ML estimates for real and hypothetical materials (not first-principles results)

## NiSi2(110)–ML α-In2Se3 (octahedral In down) interface
ML-r2SCAN+rVV10 with HSE06 band edges results
remark: this method failed a lab check
electron injection barrier: -0.4 eV

## Cu(110)–ML MoSe2 interface
ML-r2SCAN+rVV10 with HSE06 band edges results
remark: this method failed a lab check
electron injection barrier: 0.6 eV

## Nb2CS2–ML ZrS3 interface
ML-r2SCAN+rVV10 with HSE06 band edges results
remark: this method failed a lab check
electron injection barrier: 1.0 eV

## Mg(0001)–ML BiOCl interface
ML-r2SCAN+rVV10 with HSE06 band edges results
remark: this method failed a lab check
electron injection barrier: -0.5 eV